{"compound": "PtIr3Fe4", "space_group": "Pmma", "method": "ML-r2SCAN meta-GGA", "current spin polarization [%]": 29}
{"compound": "MnPdSr6", "space_group": "R-3", "method": "ML-r2SCAN meta-GGA", "current spin polarization [%]": 2}
{"compound": "Ir6FeZn11HfLa3", "space_group": "P4/mmm", "method": "ML-r2SCAN meta-GGA", "current spin polarization [%]": 11}
{"compound": "SnMnSe3", "space_group": "Pnma", "method": "ML-r²SCAN+rVV10", "current spin polarization [%]": 88}
{"compound": "Fe2MnY", "space_group": "Cmcm", "method": "ML-r2SCAN meta-GGA", "current spin polarization [%]": 44}
{"compound": "Ag3NiLa4", "space_group": "P4/mmm", "method": "ML-r2SCAN meta-GGA", "current spin polarization [%]": -4}
{"compound": "BiCoBa2", "space_group": "R3m", "method": "ML-r²SCAN+rVV10", "current spin polarization [%]": 22}
{"compound": "Pt8Sn2V", "space_group": "C2/m", "method": "ML-r2SCAN meta-GGA", "current spin polarization [%]": -1}
{"compound": "CoMo3", "space_group": "Imma", "method": "ML-r2SCAN meta-GGA", "current spin polarization [%]": -6}
{"compound": "Ni4CoLu8YGe2", "space_group": "Pmc21", "method": "ML-r2SCAN meta-GGA", "current spin polarization [%]": 6}
{"compound": "Ru2Y3La2", "space_group": "Imm2", "method": "ML-r2SCAN meta-GGA", "current spin polarization [%]": 1}
{"compound": "ScMnCu4In2", "space_group": "P4/mmm", "method": "ML-r2SCAN meta-GGA", "current spin polarization [%]": 19}
{"compound": "MnBa6O2", "space_group": "C2/m", "method": "ML-r²SCAN+rVV10", "current spin polarization [%]": -1}
{"compound": "ZnMn3C2", "space_group": "P63/mmc", "method": "ML-r2SCAN meta-GGA", "current spin polarization [%]": 22}
{"compound": "Nb3Gd7Li9O17", "space_group": "P4/mnc", "method": "ML-r2SCAN meta-GGA", "current spin polarization [%]": -6}
{"compound": "Pt2NiCuFe2Zr2", "space_group": "Amm2", "method": "ML-r2SCAN meta-GGA", "current spin polarization [%]": 14}